These calculated values have been blurred a little, so none is exact

Ge hopping between interstitial positions in GaN (space group #186) (wurtzite, 4+ charge state) was studied in approximate r2SCAN (remark: In r2SCAN a form with the displaced host atom further from the guest, or the host further rearranged, lies up to 0.5 eV below the lowest compact form), where its migration barrier within the (0 0 1) plane equals 1.72 eV.
Ar hopping between interstitial positions in LaAlO₃ (space group #167) (rhombohedral, neutral charge state) was studied in approximate HSE06, where its migration barrier for 3D percolation equals 1.21 eV.
The (Ti(Al) + Ge(Al)) complex in α-Al₂O₃ (space group #167) was studied in approximate HSE06, where its binding energy (neutral defects, > 0 is attractive) equals 0.56 eV.
Within approximate HSE06, the (Cuᵢ + S(O)) complex in baddeleyite-type HfO₂ (remark: S_O–Cu_i(+6) may not be converged; a level of S_O–Cu_i may be missing) is found to have a (4+/6+) CTL above the VBM of 0.77 eV.
The (Na(Zn) + Cu(Zn)) complex in zincite (ZnO) was studied in approximate HSE06, where its (-/0) CTL above the VBM equals 1 eV.
The (Nb(Zr) + Ga(Zr)) complex in monoclinic ZrO₂ was studied in approximate HSE06, where its binding energy (Ga(Zr)′ + Nb(Zr)• ⇌ (Ga(Zr)-Nb(Zr))×, > 0 is attractive) equals 0.82 eV.
Within approximate HSE06, the (V(N) + Zr(Al)) complex in wurtzite AlN is found to have a (2+/3+) CTL above the VBM of 0.77 eV.
The (V(Se) + Re(W)) complex in 2H-WSe₂ was studied in approximate HSE06 (remark: the donor level of Re_W is probably too deep), where its binding energy (neutral defects, > 0 is attractive) equals 0.74 eV.
Within approximate HSE06, the (Naᵢ + Mg(Si)) complex in α-quartz SiO₂ is found to have a binding energy (Mg(Si)′ + Naᵢ• ⇌ (Mg(Si)-Naᵢ)×, > 0 is attractive) of 1.49 eV.
Within approximate HSE06, the (Ti(Hf) + La(Hf)) complex in HfZrO₄ (space group #7) (ordered mixed crystal) is found to have a binding energy (La(Hf)′ + Ti(Hf)′′ ⇌ (La(Hf)-Ti(Hf))′′′, > 0 is attractive) of 0.29 eV.
Within approximate HSE06, Zn migration by the interstitial mechanism in Sc2O3 (space group Ia-3) (bixbyite, charge 0) is found to have a migration barrier for 3D percolation of 1.09 eV.
The (Ga(Cd) + Cl(Te)) complex in cubic CdTe was studied in approximate HSE06, where its binding energy (neutral defects, > 0 is attractive) equals 0.78 eV.
The (V(Si) + Sb(Si)) complex in diamond cubic Si was studied in approximate HSE06, where its (0/+) CTL above the VBM equals 0.26 eV.
Within approximate HSE06, the (V(C) + O(C)) complex in 4H-SiC is found to have a (0/+) CTL below the CBM of 1.56 eV.
Within approximate HSE06, the (Hᵢ + P(Te)) complex in zinc-blende ZnTe is found to have a (2-/0) CTL above the VBM of 1.86 eV.
Within approximate HSE06, the (V(Zn) + Mg(Zn)) complex in InGaZnO₄ (space group #10) (ordered mixed crystal) (remark: the host may rearrange around Mg_Zn–v_Zn(+1); a lower state of Mg_Zn–v_Zn(+1) may be missing; the host may rearrange around v_Zn(+1); a lower state of v_Zn(+1) may be missing) is found to have a binding energy (Mg(Zn)× + V(Zn)• ⇌ (Mg(Zn)-V(Zn))•, > 0 is attractive) of -0.36 eV.